Estimates for ideal, clean interfaces

When the SmSI (0001)/Nd₂O₃ (0001) interface is calculated with surrogate r²SCAN+rVV10, the interface separation energy is 0.41 J/m². We ran surrogate r²SCAN+rVV10 on the LaRu₂ (110)/Hf₅Te₄ (100) interface and found that its interface separation energy is 2.18 J/m². When Ni(001) on NbSi2(11−21) (C40 structure) is calculated with surrogate r²SCAN+rVV10 (remark: this method has passed no lab check, and failed one on pairs that react), the work of interfacial separation per unit area is 4.64 J/m². We ran surrogate r²SCAN+rVV10 on P-3m1 CaMg2Bi2(0001) on R-3 NaBiO3(0001) and found that its interface separation energy is 1.77 J/m². When the NbSe₃ (001)/hexagonal Co (101̄0) interface is calculated with surrogate r²SCAN+rVV10, the interface separation energy is 1.94 J/m². When the K (110)/Pt (110) interface is calculated with surrogate r²SCAN+rVV10, the interface separation energy is 1.87 J/m². When the TaN (112̄0) [P6̄m2]/Cu₂CdGeSe₄ (103) interface is calculated with surrogate r²SCAN+rVV10 (remark: this method failed a lab check: work of separation), the interface separation energy is 2.2 J/m². We ran surrogate r²SCAN+rVV10 on the Mo₅Si₃ (101)/Ta₂N (101̄0) interface and found that its interface separation energy is 4.92 J/m². When the Co₂MnSi (110)/Pb₂O₃ (100) interface is calculated with surrogate r²SCAN+rVV10 (remark: this method failed a lab check: work of separation), the interface separation energy is 1.79 J/m². We ran surrogate r²SCAN+rVV10 on the Mo₃Ga (100)/Pt (100) interface and found that its interface separation energy is 5.71 J/m². When the YAg (100)/Y₃Ge₄ (001) interface is calculated with surrogate r²SCAN+rVV10, the interface separation energy is 2.58 J/m². When the Ag (100)/NbPd₃ (112) interface is calculated with surrogate r²SCAN+rVV10, the interface separation energy is 2.8 J/m². When the LuIr₂ (111)/PrCd (100) interface is calculated with surrogate r²SCAN+rVV10, the interface separation energy is 3.8 J/m². When the Mo₂N (001)/Pd₂B (010) interface is calculated with surrogate r²SCAN+rVV10, the interface separation energy is 2.73 J/m². When the MnPd (110)/GaAs (111)A interface is calculated with surrogate r²SCAN+rVV10 (remark: this method failed a lab check: work of separation), the interface separation energy is 1.9 J/m². We ran surrogate r²SCAN+rVV10 on P4132 Ta3Al2C(110) on R32 Ni3S2(01-12) and found that its interface separation energy is 4.39 J/m². We ran surrogate r²SCAN+rVV10 on the V₃Si (111)/hexagonal BN (0001) interface (remark: this method failed a lab check: work of separation) and found that its interface separation energy is 0.97 J/m². When Pm-3m TbHg(111) on I4/mmm Hf3Te2(001) is calculated with surrogate r²SCAN+rVV10, the interface separation energy is 1.22 J/m². When Pm-3m ScRh3(100) on R-3m CaCN2(01-12) is calculated with surrogate r²SCAN+rVV10 (remark: this method failed a lab check: work of separation), the interface separation energy is 1.21 J/m². We ran surrogate r²SCAN+rVV10 on R-3m NaInSe2(01-12) on Fm-3m KI(110) and found that its interface separation energy is 0.36 J/m². We ran surrogate r²SCAN+rVV10 on the WC (101̄0)/HoNiSb (110) interface (remark: this method failed a lab check: work of separation) and found that its interface separation energy is 2.91 J/m². When the CoF₂ (100)/Ge (110) interface is calculated with surrogate r²SCAN+rVV10, the interface separation energy is 1.07 J/m². When P-4m2 AlGaAs2(112) [zincblende (110)] on P-4m2 AlInAs2(100) [zincblende (110)] is calculated with surrogate r²SCAN+rVV10, the interface separation energy is 1.8 J/m². When the VSi₂ (0001)/AgMg (110) interface is calculated with surrogate r²SCAN+rVV10 (remark: this method has passed no lab check, and failed one on pairs that react), the work of interfacial separation per unit area is 2.14 J/m².